Estimated by a model fitted to DFT

HfO2, Au in interstitial configuration, q = +2, monoclinic; ML-predicted r2SCAN; migration barrier 3.22 eV